ML estimates (not first-principles results):

Formula	Method	Remark	E_c − E_F at the interface [eV]
V5Si3 in contact with N-terminated diamond(100)	ML-r²SCAN with HSE06 band edges	this method failed a lab check	3.30
Sc5Si3 on ZnSe(001)	ML-r²SCAN with HSE06 band edges	this method failed a lab check	0.66